These calculated values have been blurred a little, so none is exact.

The short answer is that the approximate HSE06 migration barrier (within the (1 1 1) plane) for bromine diffusing interstitially in fluorite-type CaF2 (Fm-3m, -1 charge state) is about 0.5 eV.
With the approximate HSE06 functional, the migration barrier (along [0 0 1]) for fluorine diffusing interstitially in rutile TiO2 (P4_2/mnm, -1 charge state) (remark: In r2SCAN a form with the displaced host atom further from the guest, or the host further rearranged, lies up to 0.2 eV below the lowest compact form) works out to 0.1 eV.
Applied to lithium diffusing interstitially in monoclinic ZrO2 (P2_1/c, +1 charge state), approximate HSE06 gives the migration barrier (within the (1 0 0) plane) as about 1.5 eV.
For chlorine diffusing interstitially in rutile SnO2 (P4_2/mnm, +1 charge state), approximate HSE06 gives the migration barrier (along [0 0 1]) as about 0.5 eV.
We consider manganese diffusing interstitially in ordered zinc-blende SiGe (F-43m, +1 charge state, unpaired electrons: 4), for which the approximate HSE06 migration barrier (in all three dimensions) is 0.56 eV.
Within the approximate HSE06 approximation, the migration barrier (within the (0 0 1) plane) for La migration by the interstitial mechanism in MoS2 (P63/mmc, bulk 2H, charge +3) (remark: r2SCAN's barrier changed by -0.38 eV from the smaller supercell to the larger, so it may not be converged in the cell's size) takes the value 1.71 eV.
Within approximate r²SCAN, the migration barrier (in all three dimensions) for silver diffusing interstitially in anatase TiO2 (I4_1/amd, +1 charge state) comes to about 1.0 eV.
The migration barrier (within the (0 0 1) plane) obtained with approximate HSE06 for tungsten diffusing interstitially in wurtzite AlN (P6_3mc, +2 charge state, unpaired electrons: 2) is about 1.74 eV.
The migration barrier (in all three dimensions) that approximate r²SCAN assigns to N migration by the interstitial mechanism in Ta (Im-3m, bcc) is 1.17 eV.
For Ca migration by the interstitial mechanism in GeO2 (P42/mnm, rutile, charge +2), the approximate r²SCAN migration barrier (along [0 0 1]) is 0.65 eV.
For S migration by the vacancy mechanism in LaAlO3 (R-3c, rhombohedral, on O's site, paired with a vacancy of O, charge +2), we find the approximate r²SCAN migration barrier (in all three dimensions) to be 1.0 eV.
Estimated migration barrier (in all three dimensions) for Zr migration by the interstitial mechanism in CdTe (F-43m, zinc-blende, charge +4) (approximate HSE06): 2.14 eV.
The approximate HSE06 migration barrier (within the (0 0 1) plane) for vanadium migration by the interstitial mechanism in WSe2 (P63/mmc, bulk 2H, charge +2, unpaired electrons: 3) (remark: r2SCAN's barrier changed by -0.15 eV from the smaller supercell to the larger, so it may not be converged in the cell's size; In r2SCAN, at the lowest form or the saddle, the supercell's whole layers have slid past each other by 0.3 Å, which one atom in a real crystal can't cause, so the real barrier may differ) is about 1.19 eV.
